Every entry in this file is a machine-learned estimate of what the listed functional would return, not a calculated or measured result. Some random noise has been added.

At the ML-estimated HSE06 level, the pair binding energy for Zr on the Ca sublattice immediately neighbouring a single Na interstitial in fluorite CaF2 (remark: all defects neutral) is 0.39 eV.
Going by ML-estimated HSE06, the binding energy for the Si_O substitutional defect immediately neighbouring the H_O substitutional defect in In2O3 (remark: all defects neutral) should be -0.18 eV.
The value we adopt for the ML-estimated HSE06 neutral-pair binding energy (positive when the pair is more stable than its separate neutral parts) of a complex of Re on a host lattice site and substitutional Sb on the C site at nearest-neighbour separation in diamond is 3.3 eV.
Here the defect binding energy (pair and separate parts all uncharged, positive means bound) for the H-on-O substitution and one B atom in place of a host Sr atom in adjacent positions in the SrTiO3 (I4/mcm) lattice is given by ML-estimated HSE06 as 0.9 eV.
[ML-estimated HSE06] The binding energy (cost of moving the two defects far apart, all species neutral) for a complex of an interstitial Sc atom and the Cl interstitial at nearest-neighbour separation in CaF2 is about 7.2 eV.
Here the pairwise binding energy for a defect pair in zinc-blende GaP with a single Si atom replacing P next to the Li interstitial (remark: all defects neutral) is given by ML-estimated HSE06 as 2.3 eV.
At the ML-estimated HSE06 level, the pairing energy (isolated neutral defects minus neutral pair, positive if bound) for Ba substituting for Ti paired with Sn occupying one Ti site at nearest-neighbour distance in rutile TiO2 is 0.20 eV.
Note that the ML-estimated HSE06 binding energy (drop in energy from two distant neutral defects to one neutral pair) for P substituting for As paired with a vacancy left by a missing Al atom at nearest-neighbour distance in AlAs is about 0.36 eV.
Question: For N occupying one O site paired with C occupying one O site at nearest-neighbour distance in ZrO2 (P21/c) (remark: all defects neutral), what is the binding energy in ML-estimated HSE06? Answer: 1.78 eV.
Method: ML-estimated HSE06; property: pairing energy (isolated neutral defects minus neutral pair, positive if bound); structure: the 1NN complex of Cr at a site normally held by Zn with the Ni_i defect in wurtzite ZnO; value: 1.0 eV.
Entry for substitutional C on the O site in the first coordination shell of the Te_O substitutional defect in CeO2 (Fm-3m): ML-estimated HSE06 pairing energy (isolated neutral defects minus neutral pair, positive if bound) = 1.8 eV.
For the pair binding energy (energy of the isolated neutral defects minus that of the neutral pair) for an interstitial Co atom immediately neighbouring substitutional Co on the Mg site in rock-salt MgO, the ML-estimated HSE06 value is 2.6 eV.
If ML-estimated HSE06 is used for the nearest-neighbour pair of a single Hf interstitial and one F atom in place of a host O atom in GeO2 (P42/mnm), the resulting pair binding energy (neutral charge states, negative if unbound) is -1.1 eV.
Result for the nearest-neighbour configuration of an interstitial C atom and Ni occupying one Hf site in hafnon, HfSiO4, ML-estimated HSE06 level, binding energy (energy released when two neutral defects form a neutral pair): 4.32 eV.
ML-estimated HSE06 pair stabilization energy (energy saved by combining two neutral defects into a neutral complex) for an interstitial Li atom next to a single Mn interstitial in CaF2: about 0.5 eV.
ML-estimated HSE06 predicts the pairing energy (isolated neutral defects minus neutral pair, positive if bound) for a single Na interstitial as a nearest neighbour of one Pd atom in place of a host In atom in bixbyite In2O3 to be 0.10 eV.
For the neutral-state binding energy of one Pt atom adsorbed on the sheet paired with Cu on the Mo sublattice at nearest-neighbour distance in monolayer MoSe2, ML-estimated HSE06 yields 3.6 eV.
In the ML-estimated HSE06 description of zinc-blende CdTe with the Y-on-Cd substitution sitting right next to one Cr atom in an interstitial position, the binding energy (cost of moving the two defects far apart, all species neutral) is 0.6 eV.
